Estimated by a model fitted to DFT

4H-carborundum, Mg_{C}-P_{C} pair by ML-HSE06 → pairing energy (Mg_{C}′ + P_{C}• → (Mg_{C}–P_{C})×, positive if bound) 0.51 eV
theta-aluminum(III) oxide, Be_{Al}-Br_{O} pair by ML-estimated HSE06 → pairing energy (E_F = E_v + E_g/2, positive if bound) 1.63 eV
wurtzite gallium mononitride in P6₃mc, hexagonal, Cu_{Ga}-S_{N} pair by ML-estimated HSE06 → pairing energy (Cu_{Ga}′′ + S_{N}• → (Cu_{Ga}–S_{N})′, positive if bound) 1.6 eV
wurtzite aluminium nitride in P6₃mc, hexagonal, As_{N}-Mo_{Al} pair by ML-estimated HSE06 → pairing energy (As_{N}× + Mo_{Al}• → (As_{N}–Mo_{Al})•, positive if bound) 0.81 eV
monoclinic hafnium(IV) oxide, Li_{Hf}-Nᵢ pair by surrogate HSE06 → pairing energy (Li_{Hf}× + Nᵢ••• → (Li_{Hf}–Nᵢ)•••, positive if bound) 2.54 eV
monoclinic zirconium(IV) oxide in P2₁/c, monoclinic, Nb_{Zr}-Naᵢ pair by estimated HSE06 → pairing energy (Nb_{Zr}′ + Naᵢ• → (Nb_{Zr}–Naᵢ)×, positive if bound) 0.47 eV